Properties predicted by machine learning for known or invented materials.

With ML-r2SCAN+rVV10, we obtain for CaThGeTe (P4/mmm) a predicted VBM–CBM gap of 0.00 eV.

With ML-DFT (r2SCAN), we obtain for monoclinic AlCo₂Y₂ (C2/c, monoclinic) a predicted VBM–CBM gap of 0.00 eV.

Calculations on hexagonal NbScB₄ (P6₃, hexagonal) with ML-DFT (r2SCAN) yield a predicted VBM–CBM gap of 0.00 eV.

With ML-r2SCAN+rVV10, we obtain for cubic SnMgHf (F-43m, cubic) a predicted VBM–CBM gap of 0.00 eV.